According to ML-r2SCAN+rVV10, quasi-harmonic to first order, ordered FrNa<sub>0.5</sub>Li<sub>5.5</sub>SrSb<sub>3</sub> (space group P-1) has a r²SCAN orientation-averaged coefficient of linear thermal expansion at room temperature of 25 10⁻⁶/K.
At the ML-r2SCAN, quasi-harmonic to first order level, MoAl<sub>6</sub>O<sub>12</sub> (space group R-3) shows a r²SCAN orientation-averaged coefficient of linear thermal expansion at room temperature of 7 10⁻⁶/K.
According to ML-r2SCAN, InLuO<sub>3</sub> (space group C222<sub>1</sub>) has an average linear thermal expansion coefficient at room temperature of 6 10⁻⁶/K.
According to ML-r2SCAN, C<sub>2</sub>H<sub>7</sub>NaO<sub>4</sub>S<sub>2</sub> (space group Pna2<sub>1</sub>) has an average linear thermal expansion coefficient at room temperature of 27 10⁻⁶/K.
At the ML-r2SCAN level, Cr<sub>2</sub>Na<sub>3</sub>P<sub>3</sub>S<sub>12</sub> (space group P2<sub>1</sub>/c) shows an average linear thermal expansion coefficient at room temperature of 22 10⁻⁶/K.
According to ML-r2SCAN, quasi-harmonic to first order, Y2Mg4GeC3 (space group Pmmm) has a r²SCAN orientation-averaged coefficient of linear thermal expansion at room temperature of 11 10⁻⁶/K.
According to ML-r2SCAN, cobalt diphosphide (space group P2<sub>1</sub>2<sub>1</sub>2) has an average linear thermal expansion coefficient at room temperature of 7 10⁻⁶/K.
At the ML-r2SCAN, quasi-harmonic to first order level, Be<sub>2</sub>Ni<sub>5</sub>Sc<sub>2</sub>Te (space group P4/mbm) shows a r²SCAN orientation-averaged coefficient of linear thermal expansion at room temperature of 13 10⁻⁶/K.
According to ML-r2SCAN, quasi-harmonic to first order, MoTiB<sub>2</sub> (space group Amm2) has a r²SCAN orientation-averaged coefficient of linear thermal expansion at room temperature of 5 10⁻⁶/K.
At the ML-r2SCAN, quasi-harmonic to first order level, MnNiPdAl (space group F-43m) shows a r²SCAN orientation-averaged coefficient of linear thermal expansion at room temperature of 12 10⁻⁶/K.
At the ML-r2SCAN, quasi-harmonic to first order level, Sn<sub>2</sub>SiO<sub>4</sub> (space group Pnma) shows a r²SCAN orientation-averaged coefficient of linear thermal expansion at room temperature of 13 10⁻⁶/K.
According to ML-r2SCAN, quasi-harmonic to first order, Al<sub>16</sub>GeAs<sub>15</sub> (space group I-43m) has a r²SCAN orientation-averaged coefficient of linear thermal expansion at room temperature of 5 10⁻⁶/K.
According to ML-r2SCAN, Ga<sub>3</sub>ScHf<sub>3</sub>O<sub>12</sub> (space group C2/m) has an average linear thermal expansion coefficient at room temperature of 4 10⁻⁶/K.
At the ML-r2SCAN, quasi-harmonic to first order level, VRuBi (space group P4/nmm) shows a r²SCAN orientation-averaged coefficient of linear thermal expansion at room temperature of 12 10⁻⁶/K.
At the ML-r2SCAN, quasi-harmonic to first order level, ordered Ba<sub>2.25</sub>Sr<sub>0.75</sub>Ag<sub>2</sub> (space group P2<sub>1</sub>) shows a r²SCAN orientation-averaged coefficient of linear thermal expansion at room temperature of 19 10⁻⁶/K.
At the ML-r2SCAN, quasi-harmonic to first order level, CdMg<sub>23</sub>Sr<sub>6</sub> (space group Fm-3m) shows a r²SCAN orientation-averaged coefficient of linear thermal expansion at room temperature of 19 10⁻⁶/K.
At the ML-r2SCAN, quasi-harmonic to first order level, YB2 (space group P6/mmm) shows a r²SCAN orientation-averaged coefficient of linear thermal expansion at room temperature of 7 10⁻⁶/K.
According to ML-r2SCAN, Sr3Tb2Ni6Sb4As4 (space group Amm2) has an average linear thermal expansion coefficient at room temperature of 14 10⁻⁶/K.
According to ML-r2SCAN, quasi-harmonic to first order, Hg<sub>3</sub>Sn<sub>6</sub>ZnMg<sub>2</sub>O<sub>18</sub> (space group P-1) has a r²SCAN orientation-averaged coefficient of linear thermal expansion at room temperature of 7 10⁻⁶/K.
According to ML-r2SCAN, WTl<sub>2</sub>TiSr<sub>2</sub>O<sub>10</sub> (space group Cmc2<sub>1</sub>) has an average linear thermal expansion coefficient at room temperature of 9 10⁻⁶/K.
At the ML-r2SCAN level, GaPSi (space group C2/c) shows an average linear thermal expansion coefficient at room temperature of 5 10⁻⁶/K.
At the ML-r2SCAN, quasi-harmonic to first order level, CaSi<sub>5</sub>Ni<sub>2</sub>P<sub>4</sub>Rh (space group P-1) shows a r²SCAN orientation-averaged coefficient of linear thermal expansion at room temperature of 8 10⁻⁶/K.
At the ML-r2SCAN, quasi-harmonic to first order level, Al<sub>3</sub>Ga<sub>4</sub>ZnCa<sub>2</sub> (space group P-4m2) shows a r²SCAN orientation-averaged coefficient of linear thermal expansion at room temperature of 17 10⁻⁶/K.
At the ML-r2SCAN, quasi-harmonic to first order level, Ni3ZnAlGe5 (space group Immm) shows a r²SCAN orientation-averaged coefficient of linear thermal expansion at room temperature of 15 10⁻⁶/K.